Neither calculated nor measured, every value below is a machine-learned model's estimate of what the named method would find. Some random noise has been added.

For the segregation energy of fluorine at an interstitial site where TiSi2 (C54) meets Ge(001) (remark: an idealized interface), surrogate r²SCAN yields -1.6 eV.
Based on surrogate r²SCAN, the solute segregation energy (energy with the dopant at its preferred interface site less that with it in the semiconductor) for an extra tungsten atom between lattice sites where TaGe2 meets Ge(111) (remark: an idealized interface) is estimated at -4.0 eV.
Estimated segregation energy for Be (hcp) on Ge(110) with the lithium interstitial at the interface (remark: an idealized interface) (surrogate r²SCAN): -0.6 eV.
If you need the binding energy (positive if they attract) (between neutral defects) for N on Si's site next to Zr on Si's site in diamond cubic Si (Fd-3m), surrogate HSE06 gives 2.2 eV.
Our surrogate r2SCAN+rVV10 estimate of the work of separation for the W(110)/YF3(001) boundary decorated with hydrogen at 6.9 atoms per nm² (remark: this method failed a lab check: a work of adhesion's change between two substrates) is about 0.8 J m⁻².
